Machine-learning estimates, not calculations

crystal  space group  system  method  result
diamond cubic Si  Fd-3m  C on Si's site next to P on Si's site  surrogate HSE06  pair binding energy at total charge -1 0.17 eV
C  Fd-3m  interstitial F adjacent to W substituting for C  surrogate HSE06  fixed-charge binding energy for W_C(0) + F_i(-1) → W_C–F_i(-1) 1.23 eV
alpha-quartz GeO2  P3121  extra, interstitial C atom beside Si in place of one Ge atom  ML-estimated HSE06  association energy for Si_Ge(0) + C_i(+2) → Si_Ge–C_i(+2) 0.38 eV
polar orthorhombic HfO2  -  H_i defect immediately neighbouring the S-on-O substitution  ML-predicted HSE06  binding energy (positive if they attract) (Fermi level at the host's own trapped hole's level) -1.07 eV
3C-SiC  -  N on C's site next to interstitial Li  estimated HSE06  binding energy of the complex formed via N_C(+1) + Li_i(+1) → N_C–Li_i(+2) -0.56 eV
α-quartz SiO2  -  Ca_Si-Cu_Si pair  ML-estimated HSE06  fixed-charge binding energy for Ca_Si(0) + Cu_Si(-1) → Ca_Si–Cu_Si(-1) 2.49 eV
cubic ZnS  -  Al_Zn-Si_Zn complex  ML-HSE06  binding energy (positive if they attract) (Al_Zn(+1) + Si_Zn(+2) → Al_Zn–Si_Zn(+3)) -0.8 eV
bixbyite In2O3  -  Cu substituting for In and Ca at a site normally held by In side by side  ML-HSE06  binding energy (positive if they attract) (between neutral defects) 0.85 eV
θ-Al2O3  C2/m  Ga on O's site next to Sr on Al's site  estimated HSE06  binding energy in the neutral charge state 3.77 eV
bulk hexagonal BN  -  1NN complex of C substituting for N with one Mg atom in place of a host B atom  ML-estimated HSE06  Fermi-level-dependent binding energy at the valence band's top 1.68 eV
β-Si3N4  -  K-on-Si substitution adjacent to a vacancy on the Si sublattice  ML-predicted HSE06  pair binding energy at total charge +2 4.19 eV
hexagonal GaN  -  nearest-neighbor pair of a tungsten atom occupying a gallium site and substitutional aluminum on the gallium sublattice  estimated HSE06  pair binding energy at total charge +1 -0.03 eV
rutile SnO2  P42/mnm  substitutional Ca on the Sn sublattice paired with Hf replacing a Sn atom  ML-estimated HSE06  E_B (neutral) 0.53 eV
litharge-type SnO  -  B substituting for Sn paired with F in place of one O atom  ML-estimated HSE06  binding energy (positive if they attract) (B_Sn(+1) + F_O(+1) → B_Sn–F_O(+2)) 0.24 eV
germanium  -  first-neighbour pair formed by the Be interstitial and Zn at a site normally held by Ge  surrogate HSE06  pair binding energy (Zn_Ge(-2) + Be_i(+2) → Zn_Ge–Be_i(0)) 1.58 eV
orthorhombic Si2N2O  -  N-on-O substitution with Nb occupying one Si site as its nearest neighbour  estimated HSE06  binding energy at E_F = the valence band's top -0.08 eV
wurtzite AlN  -  one Re atom in place of a host Al atom next to the Sr_Al substitutional defect  ML-predicted HSE06  binding energy associated with Re_Al(+1) + Sr_Al(-1) → Re_Al–Sr_Al(0) 0.8 eV
ZB InP  -  Ta in place of one In atom beside a Sb atom occupying an In site  estimated HSE06  binding energy in the neutral charge state 0.21 eV
IGZO (InGaZnO<sub>4</sub>)  P2/m, #10  defect pair of an interstitial vanadium atom and an O interstitial, an ordered alloy  ML-predicted HSE06  pair binding energy (energy cost of separating the pair) for O<sub>i</sub><sup>×</sup> + vanadium<sub>i</sub><sup>×</sup> -> (O<sub>i</sub>–vanadium<sub>i</sub>)<sup>×</sup> 2.04 eV
β-Ga2O3  -  strontium at a gallium site next to a Zn_Ga substitution  ML-estimated HSE06  complex binding energy, Sr_Ga(-1) + Zn_Ga(0) → Sr_Ga–Zn_Ga(-1) 0.3 eV
wurtzite BeO  -  Ni_i interstitial beside F on the O site  estimated HSE06  association energy for F_O(-1) + Ni_i(-2) → F_O–Ni_i(-3) 1.51 eV
rhombohedral perovskite LaAlO3  -  In on the La site next to Sc in place of one Al atom  ML-estimated HSE06  binding energy for E_F pinned at the conduction band's bottom 0.21 eV
bulk 2H-WS2  -  single Si atom replacing W paired with Si occupying one W site at nearest-neighbour distance  ML-estimated HSE06  neutral complex dissociation energy 0.21 eV
Hf0.5Zr0.5O2 in hafnia's polar orthorhombic form, with Hf and Zr in alternate (001) planes  -  N at a site normally held by O immediately neighbouring one Be atom in place of a host Hf atom  ML-predicted HSE06  binding energy, neutral complex from neutral partners 3.28 eV
zinc-blende SiGe  F-43m  1NN complex of substitutional O on the Si site with the Ag_Si substitutional defect, an ordered alloy  ML-estimated HSE06  stabilization energy of the pair in Ag_Si(0) + O_Si(+1) → Ag_Si–O_Si(+1) 1.1 eV
zircon, ZrSiO4  -  complex of Sn at a site normally held by Si and I substituting for O at nearest-neighbour separation  ML-HSE06  defect-pair binding energy for I_O(+2) + Sn_Si(0) → I_O–Sn_Si(+2) 0.47 eV
zinc-blende ZnSe  -  S on the Se sublattice with the Cl_Se substitutional defect as its nearest neighbour  ML-HSE06  binding energy (attraction positive) for Cl_Se(+1) + S_Se(0) → Cl_Se–S_Se(+1) 0.07 eV
zinc-blende GaAs  -  first-neighbour pair formed by a vacancy left by a missing Ga atom and Ca at a site normally held by Ga  ML-predicted HSE06  binding energy (positive if they attract) (Fermi level at mid-gap) 0.1 eV